Approximate values from a learned model for possibly hypothetical materials:

compound  symmetry  functional  bulk modulus B0 [GPa]
Ba₂P₂Sn  P2₁/c, monoclinic  ML-r2SCAN+rVV10  40